ML-r²SCAN gives Sm3Si6N11 [P4bm] an ion-clamped dielectric constant (r²SCAN) of 4.98.
ML-r2SCANh predicts that rhombohedral BaSi(FeO₃)₂ [R3̄] has an ε_inf of 3.88.
ML-HSE06 gives tetragonal MgIn₂NiO₅ [P4₂/m] an ε_inf of 3.92.
ML-r²SCAN gives trigonal InSc₂F₉ [P321] an ε_inf of 2.12.
ML-HSE06 predicts that cubic NaLi₂P [Fm3̄m] has an ε_inf of 6.08.
ML-r²SCAN predicts that orthorhombic Bi₂SiO₅ [Pnma] has an ε_inf of 4.62.
ML-r2SCAN+U and PBEsol+U gives orthorhombic Li₂BiSbS₄ [Pmn2₁] an ε_inf of 7.91.
ML-r²SCAN gives monoclinic Cs₂ZrSnTe₄ [P2/c] an ion-clamped dielectric constant (r²SCAN) of 10.2.
ML-HSE06 gives orthorhombic YAlCo₂O₆ [Ama2] an ε_inf of 4.68.
ML-B3LYP predicts that Zn4Ni4TeSeO6 [P-1] has an ε_inf of 5.93.
ML-r²SCAN gives orthorhombic SrSc₂O₄ [Cmc2₁] an ε_inf of 4.15.
ML-HSE06 gives CuMoO4 [R3c] an ε_inf of 4.04.
ML-HSE06 gives trigonal CsFe(SO₄)₂ [P3̄] an ε_inf of 2.75.
ML-r2SCAN+U and HSE06 gives monoclinic Li₂MnSi₂Se₇ [P2₁/c] an ε_inf of 7.27.
ML-PBEsol+U predicts that Ca6TiO8 [Fm-3m] has an ε_inf of 3.73.
ML-HSE06 predicts that rhombohedral Mg₂TlTaO₆ [R3] has an ε_inf of 4.29.
ML-HSE06 predicts that orthorhombic Ca₂Ta₂V₂B₄O₁₅ [Ama2] has an ε_inf of 3.72.
ML-HSE06 gives triclinic Sr₄Ge₈Sb₄WO₂₉ [P1̄] an ε_inf of 3.42.
ML-r2SCAN and r2SCAN+rVV10 gives RbYSe2 [P-4] an ε_inf of 4.79.
ML-HSE06 predicts that monoclinic LaScCrN₄ [P2₁/m] has an ε_inf of 6.78.
ML-r2SCAN and r2SCAN+rVV10 gives orthorhombic TbLuTeSeS [Cmce] an ε_inf of 7.89.
ML-HSE06 predicts that monoclinic Zn(KSO₄)₂ [P2₁/c] has an ε_inf of 2.28.
ML-r2SCAN and r2SCAN+rVV10 gives monoclinic Cs₂BiSe₄ [C2/m] an ε_inf of 5.90.
ML-HSE06 gives InNi4O8 [R-3m] an ε_inf of 6.45.